# Machine-learning estimates for materials that may not exist (not simulated directly)

compound	space group	method	highest plasma frequency ωp in any direction [eV]
ScWRh₆	#123	ML-DFT-r2SCAN	5.51
Pd₅GeBi	#123	ML-DFT-r2SCAN	4.44
TaAl4	C2/m	ML-DFT-r2SCAN	4.12
CaRe2	P63/mmc	ML-DFT-r2SCAN	4.80
SrPd₃Si	#129	ML-DFT-r2SCAN	3.73
MgTiCu₄Al₂	#123	ML-DFT-r2SCAN	4.55
La₂Pt₆Ge	#12	ML-DFT-r2SCAN	3.94
RbSrGaCuGe₂	#119	ML-DFT-r2SCAN	3.90
LaCuRhSi₂	#119	ML-DFT-r2SCAN	5.26
Sc₁₂Ga₁₁Ge₆Ir₃Rh	#123	ML-DFT-r2SCAN	2.61
Ni7Ir22Rh2Au14	I41/amd	ML-DFT-r2SCAN	4.29
In₈CuBi	#164	ML-DFT-r2SCAN	7.15